| crystal | method | remark | interfacial work of separation [J m⁻²] |
|---|---|---|---|
| Sc(0001) on LaScO3(100) (orthorhombic perovskite structure) | ML-r2SCAN+rVV10 | this method failed a lab check | 2.1 |
| Tl(0001)/rock salt-type KCl(001) interface | ML-r2SCAN+rVV10 | this method failed a lab check | 0.2 |
| CoAl(110) on Ga2O3(0001) (corundum structure) | ML-r2SCAN+rVV10 | this method failed a lab check | 1.5 |
| CuAu(101)/CuAl2-type Ni$_{2}$B(101) interface | ML-r2SCAN+rVV10 | this method failed a lab check | 3.2 |
| W(110)/FeB-type TiSi(001) interface | ML-r2SCAN+rVV10 | this method failed a lab check | 4.3 |
| Fe(110) on PbF2(111) (fluorite structure) | ML-r2SCAN+rVV10 | this method failed a lab check | 1.0 |
| CuAu(101)/Al$_{2}$O$_{3}$(0001) (corundum type) interface | ML-r2SCAN+rVV10 | this method failed a lab check | 1.1 |
| Sr(111)/TiSi-terminated Mn5Si3-type Ti$_{5}$Si$_{3}$(10$\bar{1}$1) interface | ML-r2SCAN+rVV10 | this method failed a lab check | 1.7 |